Machine-learning estimates, not calculations

Q: What does surrogate r2SCAN+rVV10 give for cubic MgAg(110) on an orthorhombic Nb₃B₄(001) substrate?
A: The work per unit area to separate the interface into two free surfaces is 2.7 J/m^2.